ML-HSE06 predicts that C18H16CoN6O2Te2 in P-1 has a predicted bandgap energy of 2.5 eV.

ML-HSE06 gives H2SSn in Pna2_1 a predicted bandgap energy of 3.1 eV.

ML-HSE06 gives Li10Mg4O9 in I4/mcm a predicted bandgap energy of 5.5 eV.

ML-HSE06 predicts that Ga3KLi3NdTe8 in P1 (remark: 4f levels left out) has a predicted bandgap energy of 2.0 eV.

ML-HSE06 predicts that Ba3O9Pb2Tc in C2/m has a predicted bandgap energy of 1.2 eV.

ML-HSE06 predicts that SrMg8Ni3Rh3 in Amm2 has a predicted bandgap energy of 0.0 eV.

ML-HSE06 predicts that Li2ZnS2 in P3m1 has a predicted bandgap energy of 3.3 eV.

ML-HSE06 predicts that N2ScTi in C2/c has a predicted bandgap energy of 0.0 eV.

ML-HSE06 gives Mo2O10Rb3V3 in R-3c a predicted bandgap energy of 2.1 eV.

ML-HSE06 predicts that CaCdO4Si in Ama2 has a predicted bandgap energy of 4.5 eV.

ML-HSE06 gives CaH30C26N2O10 in C2/c a predicted bandgap energy of 4.0 eV.

ML-HSE06 gives CaF24Na6Ti4 in C222_1 a predicted bandgap energy of 6.7 eV.

ML-HSE06 gives Sn3F8 in Cm a predicted bandgap energy of 4.5 eV.

ML-GW (G₀W₀@r2SCAN) gives C2A in Imma a predicted bandgap energy of 6.2 eV.

ML-HSE06 predicts that Mg4Cd4O(O2)F12 in R3m has a predicted bandgap energy of 3.3 eV.

ML-HSE06 gives tetraphosphorus triselenide in R3m a predicted bandgap energy of 2.4 eV.

ML-HSE06 predicts that InMnSe4Y2 in Cmcm has a predicted bandgap energy of 0.8 eV.

ML-HSE06 predicts that CrF6In2 in C2/m has a predicted bandgap energy of 2.1 eV.

ML-HSE06 predicts that RhTe2Zr in P6_3/mmc has a predicted bandgap energy of 0.0 eV.

an ML model of an optimally tuned hybrid with spin-orbit coupling predicts that C6CoK2N16Y in P4/nmm has a predicted bandgap energy of 5.6 eV.

ML-HSE06 predicts that C14H4N4F6 in P-1 has a predicted bandgap energy of 3.1 eV.

ML-DD-RSH-CAM with spin-orbit coupling gives Ca7H48Pb2Sn7 in R3 a predicted bandgap energy of 4.8 eV.

ML-HSE06 predicts that BiNa2NbO6 in P2_1/c has a predicted bandgap energy of 2.7 eV.

ML-HSE06 gives CaO8P2Pt in P-3 a predicted bandgap energy of 4.2 eV.

ML-HSE06 predicts that BiSbTe3 in R3m has a predicted bandgap energy of 0.6 eV.

ML-DD-r2SCANH with spin-orbit coupling predicts that Bi3Br4O4Sc in P1 has a predicted bandgap energy of 3.4 eV.

ML-G0W0 with spin-orbit coupling gives AgAl3As2Se2 in P-4m2 a predicted bandgap energy of 2.4 eV.

ML-HSE06 gives Ag4Bi2FeSbY4 in P-3m1 a predicted bandgap energy of 0.0 eV.

ML-HSE06 gives B2CdH8La5Ti12 in P-1 a predicted bandgap energy of 0.0 eV.

ML-HSE06+D3 gives AgAs2In3S2 in P-4m2 a predicted bandgap energy of 0.7 eV.

ML-HSE06 predicts that Fe4Nb9Si6Y in P4_2/nmc has a predicted bandgap energy of 0.0 eV.

ML-HSE06 predicts that AgFLaP in Pbcn has a predicted bandgap energy of 0.9 eV.